Crystal; Symmetry; Case; Method; ΔE for site exchange of a nearby atom pair [eV]
WRu; Pbcm, orthorhombic; Ru/W site exchange, charge: 0; ML-r2SCAN; 0.2
YMg2; P63/mmc; Mg and Y on each other's sites, charge: 0; ML-r2SCAN; 0.8
MnPtCu; Pmm2, orthorhombic; Pt/Cu site exchange, charge: 0; ML-r2SCAN; 0.4
TmInSbP5; R3, rhombohedral; In/Sb site exchange, charge: 0; ML-r2SCAN+rVV10; 0.6
Zr5Al2C3; R-3m, rhombohedral; C/Al site exchange, charge: 0; ML-r2SCAN; 4.0
Sc9Ge2Al; P4/mmm, tetragonal; Al/Sc site exchange, charge: 0; ML-r2SCAN; 0.7
LaHfSbO5; P-4, tetragonal; O/Sb site exchange, charge: 0; ML-r2SCAN+rVV10; 5.9
Ta2Mg; P4_2/mnm, tetragonal; Mg/Ta site exchange, charge: 0; ML-r2SCAN; 1.0